Crystal  Functional  Remark  Work of separation [J/m²]
MgSe (100) on 6H SiC (0001)A, lattice match 2  ML-r2SCAN+rVV10  this method failed a lab check  1.90
LiBr (100) on LaScO3 (100)  ML-r2SCAN+rVV10  this method failed a lab check  0.87
Mn3Ga (001) on orthorhombic BaTiO3 (100)  ML-r2SCAN+rVV10  this method failed a lab check  2.57
LiF (100) on Ga2Te5 (100)  ML-r2SCAN+rVV10  this method failed a lab check  0.19
LaRh2 (100) on HfSiO4 (110)  ML-r2SCAN+rVV10  this method failed a lab check  1.35
YFeO3 (001) on MgAl2O4 (110)  ML-r2SCAN+rVV10  this method failed a lab check  2.93
YF3 (010) on Ge (110)  ML-r2SCAN+rVV10  this method failed a lab check  0.33
Fm-3m LaTe(100) on P-4m2 InGaSb2(100) [zincblende (110)]  ML-r2SCAN+rVV10  this method failed a lab check  0.98
Hf3Ge (100) on Cu3TaS4 (110)  ML-r2SCAN+rVV10  this method failed a lab check  2.61
Ta2C (01-11) on CdTe (110)  ML-r2SCAN+rVV10  this method failed a lab check  1.37
Ca2ZnN2 (001) on MgSiN2 (010)  ML-r2SCAN+rVV10  this method failed a lab check  1.68
Co2MnGa (111) on IrGe4 (0001)  ML-r2SCAN+rVV10  this method failed a lab check  4.12
BAs (110) on GaP (100)  ML-r2SCAN+rVV10  this method failed a lab check  1.53
LaB6 (111) on LiNbO2 (0001)  ML-r2SCAN+rVV10  this method failed a lab check  0.77
Co2MnGe (100) on Cu (111), lattice match 2  ML-r2SCAN+rVV10  this method failed a lab check  3.59
LaPd3 (110) on Cu2SiSe3 (010)  ML-r2SCAN+rVV10  this method failed a lab check  2.03
FePd (001) on Cu15Si4 (100)  ML-r2SCAN+rVV10  this method failed a lab check  3.71
KCl (100) on LaOCl (001), lattice match 2  ML-r2SCAN+rVV10  this method failed a lab check  0.29
GaSb (100) on ZnRh2O4 (100)  ML-r2SCAN+rVV10  this method failed a lab check  2.85
MgF2 (100) on SrHCl (001)  ML-r2SCAN+rVV10  this method failed a lab check  0.31
Pnma Fe3C(110) on F-43m YNiBi(110), fit 2  ML-r2SCAN+rVV10  this method failed a lab check  2.68
P-4m2 AlGaAs2(001) [zincblende (100)] on P63/mmc Ti(0001), fit 2  ML-r2SCAN+rVV10  this method failed a lab check  2.88
Au (111) on Pd (100), lattice match 4  ML-r2SCAN+rVV10  this method failed a lab check  3.20
BeO (10-10) on YCo5 (0001)  ML-r2SCAN+rVV10  this method failed a lab check  1.72